ML estimates for materials that may not exist (not first-principles results).

ML-r²SCAN run on amorphous Ta58Sc20Si16Ce6 oxide (remark: a learned potential made the glass) finished: estimated bandgap with tail states = 3.51 eV
ML-r2SCAN+D3 run on a-Ga-Se-Si (32 at.% Se and 25 at.% Si, balance Ga) (remark: a learned potential made the glass) finished: estimated band gap excluding tail states = 1.72 eV
ML-r2SCAN+D3 run on amorphous As14S86 (remark: a learned potential made the glass) finished: estimated band gap excluding tail states = 2.32 eV
ML-r²SCAN run on amorphous As98La2 oxide (remark: a learned potential made the glass) finished: estimated bandgap with tail states = 3.18 eV
ML-HSE run on amorphous Si58Al42 oxide (remark: a learned potential made the glass) finished: estimated bandgap with tail states = 5.80 eV
ML-HSE run on a-Te-Si-Ge-Se (26 at.% Si, 21 at.% Ge and 20 at.% Se, balance Te) (remark: a learned potential made the glass) finished: estimated band gap excluding tail states = 1.72 eV
ML-r²SCAN run on a-Si26.9Sc8Y1.5O55.4N8.3 (remark: a learned potential made the glass) finished: estimated bandgap with tail states = 3.63 eV
ML-HSE run on amorphous Sb57Al23Sc20 oxide (remark: a learned potential made the glass) finished: estimated bandgap with tail states = 3.99 eV
ML-r²SCAN run on amorphous La53Si47 oxide (remark: a learned potential made the glass) finished: estimated bandgap with tail states = 4.51 eV
ML-r²SCAN run on a-Si-Mg-Ta-O (cation ratio Si:Mg:Ta = 44:44:12) (remark: a learned potential made the glass) finished: estimated bandgap with tail states = 4.16 eV
ML-HSE run on a-Sb-Te-As-Ge-Se (22 at.% Te, 17 at.% As, 10 at.% Ge and 10 at.% Se, balance Sb) (remark: a learned potential made the glass) finished: estimated band gap excluding tail states = 1.28 eV
ML-r2SCAN+D3 run on a-Si3Sb3Te4 (remark: a learned potential made the glass) finished: estimated band gap excluding tail states = 1.12 eV
ML-r²SCAN run on a-Ge33.4Sr5.9O37.1N23.7 (remark: a learned potential made the glass) finished: estimated bandgap with tail states = 2.62 eV
ML-r²SCAN run on a-Si12.4Al11.6Mg10.7Ti6.6O44N14.7 (remark: a learned potential made the glass) finished: estimated bandgap with tail states = 2.44 eV
ML-HSE run on a-Si27.7Al9.2O51.1N12 (remark: a learned potential made the glass) finished: estimated bandgap with tail states = 4.99 eV
ML-HSE run on a-Si24.4Sr15.4Y3O34.3N22.9 (remark: a learned potential made the glass) finished: estimated bandgap with tail states = 3.96 eV